Output of a DFT surrogate for possibly hypothetical materials:

amorphous Sr0.6Zr0.4O1.4 on GaN
functional: ML-r2SCAN with hybrid band edges
remark: a learned potential made the glass; this method failed a lab check
electron barrier: 1.7 eV

Rb2CoI4 in Pnma
functional: ML-r2SCAN+U+rVV10
electron effective mass: 19 electron masses